Machine-learning estimates, not calculations

Calculations on Cd hopping via vacancies in SiC (P63mc) (4H, on Si's site, paired with a vacancy of Si, charge 0) with surrogate r2SCAN yield a migration barrier of 4.94 eV.
Calculations on the Pd interstitial carrying total charge 0 in BeO (wurtzite) with ML-estimated r2SCAN yield a kinetic barrier to long-range diffusion of 0.72 eV.
With ML-r2SCAN, we obtain for interstitial Na atoms [+1] in ZrO2 (tetragonal) a long-range migration barrier of 2.14 eV.
Calculations on W in interstitial configuration with charge 0 in HfO2 (Pca21) (polar orthorhombic) with ML-r2SCAN yield an energy barrier for diffusion (excluding formation) of 2.2 eV.
Calculations on As atom at an interstitial site carrying total charge +3 in Sc2O3 (bixbyite) with surrogate r2SCAN yield a migration barrier of 1.94 eV.
With ML-r2SCAN, we obtain for migration of interstitial Sc in Si3N4 (P63/m) (β-phase, charge +3) a long-range migration barrier of 0.3 eV.
With ML-HSE06, we obtain for the Se interstitial carrying total charge +2 in rhombohedral YOF a hopping barrier for long-range diffusion of 1.69 eV.
With ML-predicted r2SCAN, we obtain for P interstitial, q = +3 in bixbyite Y2O3 a migration enthalpy of 1.84 eV.
With ML-r2SCAN, we obtain for interstitially diffusing Cr in the +2 charge state in Al2O3 (θ-phase) a migration barrier of 0.81 eV.
With surrogate r2SCAN, we obtain for I migration by the vacancy mechanism in BN (F-43m) (zinc-blende, on N's site, paired with a vacancy of N, charge +3) a hopping barrier for long-range diffusion of 6.4 eV.
Calculations on the As_O–V_O complex, q = -1 in ZrSiO4 (I41/amd) (zircon-type) with surrogate r2SCAN yield a migration barrier of 3.94 eV.